# Machine-learning estimates (not calculations)

ML-DFT-r2SCAN predicts that the (201) surface of Sr4ErZn3Ga5 (space group C2/m) has a surface energy γ of 0.74 J m-2.
ML-DFT-r2SCAN predicts that orthorhombic Rh$_3$RuP$_3$ (space group Pnma, No. 62) has a Drude plasma energy ħΩ_p of 2.69 eV.
ML-DFT-r2SCAN gives a-SiO$_2$/(Mg,W)O$_x$/a-HfO$_2$ (Mg:W = 50:50 in the interlayer) (remark: a learned potential made the glass; this method failed a lab check; the HfO2 is largely crystalline) a Vth change of -0.200 V.
ML-r2SCAN+rVV10 on a learned potential's paths gives O$_{i}$ migration in orthorhombic Tl$_2$TeO$_6$ (space group Pbcn, No. 60) (path: the easiest) a diffusion energy barrier of 0.90 eV.
ML-r2SCAN+rVV10 gives orthorhombic Bi$_2$PtBa (space group Cmcm, No. 63) a compression modulus of 60 GPa.
ML-DFT-r2SCAN predicts that triclinic In$_3$YSr$_2$As$_6$ (space group P$\bar{1}$, No. 2) has a ΔE$_f$ of -0.88 eV per atom.
ML-r2SCAN with HSE06 band edges predicts that HfC on a β-Ga$_2$O$_3$(010) substrate (remark: this method failed a lab check) has an electron injection barrier of 0.08 eV.
an ML model of a learned potential gives amorphous Si40La32Ta28 oxide a mass density ρ$_m$ of 5.26 g cm⁻³.
ML-RPBE predicts that the (001) facet of orthorhombic Ga$_2$Si (space group Imma, No. 74) has an adsorption energy of atomic hydrogen at the GGA-RPBE level of 0.31 eV.
ML-DFT-r2SCAN gives amorphous Sn$_{17}$Te$_{76}$Se$_7$ (at.%) (remark: a learned potential made the glass) an ε$_s$ of 41.4.
ML-DFT-r2SCAN predicts that the ZrO$_2$–Au$_3$Sb interface (remark: a learned potential made the glass; this method failed a lab check) has a Φ$_m$,eff of 4.58 eV.
ML-r2SCAN+rVV10 gives amorphous (Al$_2$O$_3$)$_{0.846}$(B$_2$O$_3$)$_{0.077}$(WO$_3$)$_{0.077}$ (remark: a learned potential made the glass) a ΔE$_f$ of -3.10 eV per atom.